Estimated by a model fitted to DFT

ML-estimated HSE06 predicts that Ba on Hf's site next to interstitial Cr in monoclinic HfO2 [P21/c] has an association energy (isolated defects minus complex) for neutral defects of 4.92 eV.
ML-HSE06 predicts that a Te–Ag defect pair (Te_Si–Ag_Si) in diamond cubic silicon has an association energy (isolated defects minus complex) for E_F = E_v + E_g/2 of 1.68 eV.
ML-HSE06 predicts that a Na–Na defect pair (Na_i–Na_i) in rutile germanium dioxide has an association energy (isolated defects minus complex) for E_F = E_v + E_g/2 of -0.11 eV.
ML-predicted HSE06 gives a Na–Nb defect pair (Na_i–Nb_Zr) in monoclinic zirconia an association energy (isolated defects minus complex) for (Nb_Zr–Na_i)^+ from Nb_Zr^0 + Na_i^+ of 0.18 eV.